Estimated by a model fitted to DFT

crystal	theory	work of separation [J m⁻²]
YPt2(110)/MnIr(110) interface	surrogate r²SCAN+rVV10	3.6